Formula & Space group & Method & Absorption of a small sphere in water (400 to 700 nm) [μm²/μm³] \\
\hline
InIrNb & P-62m & ML-DFT (r2SCAN) & 9.1 \\
Al2Cu2Sr & P4/nmm & ML-DFT (r2SCAN) & 28.4 \\
Ga2NiPdPt & P4/nmm & ML-DFT (r2SCAN) & 19.2 \\
MgSe4SnTa2 & P-42m & ML-DFT (r2SCAN) & 11.6 \\
AuCr6Rh & P4/mmm & ML-DFT (r2SCAN) & 10.2 \\
Ag4In2RhSr14 & P-42m & ML-DFT (r2SCAN) & 47.5 \\
Pt6Ru & R-3 & ML-DFT (r2SCAN) & 9.4 \\
Ga2GePd8 & Imm2 & ML-DFT (r2SCAN) & 18.8 \\
Mg12Co5Rh5 & P2/c & ML-DFT (r2SCAN) & 19.7 \\
MoN2Ta3 & P4mm & ML-DFT (r2SCAN) & 12.7 \\
In4La3Ni4 & Immm & ML-DFT (r2SCAN) & 15.6 \\
BaCaSi6Ag2 & Cm & ML-DFT (r2SCAN) & 10.7 \\